# ML estimates for real and hypothetical materials

crystal	space group	system	method	remark	result
orthorhombic BiCu5Y2	Pmm2	(001) slab	ML-r²SCAN	-	surface energy per unit area 0.86 J/m²
Mg5O8	P-6m2	-	ML-r2SCAN+U	without LO-TO splitting	top zone-centre optical mode 963 1/cm